Estimates, from a fitted model

Each compound, then its ML-estimated band gap [electron-volts]
Hg₃Sn₂Cs₂S₈, 2.60
EuCdSi₀.₁₅Ge₀.₈₅Se₄, 2.24
orthorhombic PbSc₂Se₄ (space group Pnma), 1.12
Cu2ZnGe0.12Si0.88Se4, 2.02
Cs0.25Tl0.75InTe2, 1.02
Rb₂Cd₀.₂₅Hg₅.₇₅O₇, 2.23
Li0.3Na0.7CaN (space group Pnma), 2.04
Te4EuAl2, 1.87
ScCl₄N₆, 4.54
Hg₄Si₀.₉Ge₀.₁S₆Co₀.₀₀₅, 1.97
Hg₂GeSiSb₀.₃₃P₃.₆₇, 1.24
Rb2LiYbCl6 (space group Fm-3m), 3.97
Ag₀.₁₂K₁.₈₈SnTe₃, 1.14
TiCsPO₅, 3.30
Na2Ga2Si0.98Sn0.02S6, 3.55
Cs₀.₇₅Rb₀.₂₅Cl, 7.96